Sr₂YCu₂ (P4/mbm) was studied in ML-DFT-r2SCAN, where its modulus of elasticity in shear equals 16.4 GPa.
Cs₂Ta₂TlNi₅Au₃(312̄) surface (P1) was studied in ML-DFT-r2SCAN, where its electron work function equals 2.85 eV.
Ho₂Zn₂Cd₃As₂Se₃S₂ (Cc) (temperature: 300) was studied in ML-r2SCAN+rVV10, where its mean κ_lat at 300 K with no phonon–isotope scattering (r2SCAN phonon BTE) equals 2.12 W m⁻¹ K⁻¹.
C₂₄H₂₃NO₅S (P1) was studied in ML-r2SCAN+rVV10, where its conduction-band effective mass equals 9.9 m₀.
Within ML-r2SCAN+rVV10 with HSE06 band edges, an I4/mmm Pa(101) contact to R3̄m RbSmSe₂(101̄1) (remark: this method failed a lab check; 4f levels left out) is found to have an n-type barrier height of 0.23 eV.
TaWSi (Pmmm) was studied in ML-DFT-r2SCAN (remark: without LO-TO splitting), where its maximum zone-center phonon frequency (no LO-TO splitting) equals 423 1/cm.
Within ML-r2SCAN+U, Tb2V2O7 (C2) is found to have a conduction-band effective mass of 4.1 m₀.
Within ML-r2SCAN with hybrid band edges, after melting in r2SCAN, a film of La₀.₆Hf₀.₄O₁.₇ on InGaAs₂ (remark: this method failed a lab check) is found to have an electron barrier height of 2.88 eV.
Within ML-r2SCAN+rVV10, V_As⁰ in TaFeAs (F4̄3m) (arsenic-rich environment) is found to have an E_form of 5.41 eV.
Within ML-r2SCAN+rVV10, Na₁₄H₉BrN₂O₂ (P2₁) is found to have an effective mass of holes of 19.9 m₀.
ZnMn₃O₄ (P4̄3m) (at T = 300 K) was studied in ML-r2SCAN+U, where its monoisotopic lattice thermal conductivity equals 22.0 W m⁻¹ K⁻¹.
Within ML-r2SCAN with HSE06 band edges, Ti3AlC2 on Si(001) (remark: this method failed a lab check) is found to have an n-type barrier height of 0.33 eV.
Within ML-r2SCAN+rVV10 with HSE06 band edges, the Rh(001)/corundum-type Ga₂O₃(011̄2) interface is found to have an n-type barrier height of 1.62 eV.
Within ML-DFT-r2SCAN, W10Ga2C9 (P-6m2) is found to have an ω_p of 3.51 eV.
Within ML-r2SCAN+D3, a-Se-Sn-Sb-Te (33 at.% Sn, 24 at.% Sb and 5 at.% Te, balance Se) (remark: a learned potential made the glass) is found to have a formation energy per atom (ΔE_f) of -0.19 eV per atom.
Within ML-r2SCAN+rVV10 with HSE06 band edges, a C2/m TiO(201̄) contact to Ia3̄ Gd₂O₃(110) (remark: this method failed a lab check; 4f levels left out) is found to have an n-type barrier height of 0.92 eV.
Within ML-r2SCAN with hybrid band edges, amorphous Nd2Zr2O7 on monolayer MoS2 (remark: a learned potential made the glass; this method failed a lab check; 4f levels left out) is found to have an electron barrier height of 3.16 eV.
Within ML-r2SCAN+rVV10, amorphous Zn64Ge28W8 oxide (remark: a learned potential made the glass) is found to have a formation energy per atom (E_form) of -1.73 eV per atom.
Within ML-DFT-r2SCAN, V_S⁰ in Ba₄P₂S (Pnma) (sulfur-rich environment) is found to have an E_form of 5.04 eV.
C14 Laves phase TmRu₂ was studied in ML-DFT-r2SCAN (remark: 4f levels left out), where its estimated E_gap equals 0.00 eV.
Within ML-r2SCAN+rVV10 with HSE06 band edges, a P6₃/mmc CuS(0001) contact to P6₃mc InN(0001)A (remark: this method failed a lab check) is found to have an n-type barrier height of -0.69 eV.
Within ML-r2SCAN+rVV10, C15H16AtTaO3 (P21) is found to have an effective mass of holes of 7.3 m₀.
Within ML-r2SCAN+rVV10 with HSE06 band edges, the single-layer BiOI/Mg(0001) interface (remark: this method failed a lab check) is found to have an n-type barrier height of -0.56 eV.
Ba₅Hg₂C (I4/mmm) was studied in ML-DFT-PBEsol, where its room-temperature resistivity equals 136 μΩ cm.
Within ML-r2SCAN+rVV10 with HSE06 band edges, a P6₃/mmc MnAs(101̄0) contact to Fm3̄m SnTe(100) (remark: this method failed a lab check) is found to have an n-type barrier height of 0.46 eV.
a-SiBON (33.4 at.% Si, 2.5 at.% B, 51.3 at.% O and 12.8 at.% N) was studied in ML-r2SCAN+rVV10 (remark: a learned potential made the glass), where its mass density ρ_m equals 2.35 g/cm3.
Within ML-DFT-r2SCAN, CoMg₂ (I4/mmm) (remark: without LO-TO splitting) is found to have a maximum zone-center phonon frequency (no LO-TO splitting) of 330 1/cm.
Within ML-DFT-HSE06, TlLiSi₂O₅·2H₂O (C2/c) is found to have an estimated E_gap of 5.71 eV.
Within ML-HSE06 + spin-orbit coupling, the interface of Zn₀.₃₇₅Cd₀.₆₂₅Se with Al₀.₀₆₂₅Ga₀.₉₃₇₅As₀.₇₅Sb₀.₂₅, pseudomorphic on In₀.₂₅Ga₀.₇₅As(001) (remark: this method failed a lab check) is found to have a valence-band offset (Zn₀.₃₇₅Cd₀.₆₂₅Se minus Al₀.₀₆₂₅Ga₀.₉₃₇₅As₀.₇₅Sb₀.₂₅) of -1.01 eV.
Within ML-DFT-r2SCAN, a crystalline Nb₃MoN₄ gate electrode on HfSiO₄, with 2 interfacial O atoms per nm² (remark: a learned potential made the glass; this method failed a lab check) is found to have an effective work function of 4.70 eV.
Within ML-r2SCAN+U, GaVO₄(130) surface (Cmcm) is found to have a valence band maximum below the vacuum level of 8.20 eV.
Ba₆Zn₅CoAsH₁₈O₂₄ (P2₁/c) was studied in ML-DFT-HSE06, where its high-frequency dielectric constant equals 2.94.